Estimated by a model fitted to DFT

NdPt2(110) [Fd-3m] deposited on Rh(100) [Fm-3m] by ML-estimated r2SCAN+rVV10 => separation work 4 J/m2